In7As5Te2S9 in P1, no. 1 by ML-r2SCAN+rVV10 -> predicted minimum direct band gap 1.24 eV
francium scandium fluoride (Fr3ScF6) in Fm-3m, no. 225 by ML-HSE06 -> predicted minimum direct band gap 7.65 eV
NH4OCN in P4/nmm, no. 129 by ML-HSE06 -> predicted minimum direct band gap 6.47 eV
HgMg2BeTe4 in P21 by ML-r2SCAN+rVV10 -> predicted minimum direct band gap 1.92 eV
SnSbSeSCl in C2/m, no. 12 by ML-HSE06+D3 -> predicted minimum direct band gap 1.34 eV
Ba2Pu2CdCu2IrO14 in P3m1, no. 156 by ML-r2SCAN+U -> predicted minimum direct band gap 0.61 eV
lanthanum yttrium copper oxide (LaYCuO3) in P21/c, no. 14 by ML-r²SCAN -> predicted minimum direct band gap 1.31 eV
Ga4CuTeO6 in P-1, no. 2 by ML-r2SCAN+U -> predicted minimum direct band gap 1.23 eV
CsYP2Se5S2 in C2 by ML-r2SCAN+rVV10 -> predicted minimum direct band gap 1.83 eV
gallium vanadium oxide (Ga2VO6) in Pc, no. 7 by ML-r²SCAN -> predicted minimum direct band gap 1.43 eV
Na2CePN in I4/mcm, no. 140 by ML-HSE06 -> predicted minimum direct band gap 1.45 eV
ordered NaAgSn0.5Ge0.5Te2 in Pnma, no. 62 by ML-r2SCAN+rVV10 -> predicted minimum direct band gap 0.81 eV